Surrogate-model predictions

HfZrO4 (Pc), Ga on Hf's site next to Sb on Hf's site, an ordered alloy; ML-HSE06; pair binding energy at total charge +2 0.11 eV
polar orthorhombic HfO2, S on O's site next to Se on O's site; estimated HSE06; binding energy for S_O(+2) + Se_O(0) → S_O–Se_O(+2) 1.19 eV
wurtzite AlN (P63mc), O_N-Si_N complex; ML-estimated HSE06; energy gain upon O_N(-1) + Si_N(-1) → O_N–Si_N(-2) 0.27 eV
β-Ga2O3 (C2/m), Fe_Ga substitutional defect immediately neighbouring the As_O substitutional defect; ML-estimated HSE06; pair binding energy for a Fermi level at mid-gap 0.34 eV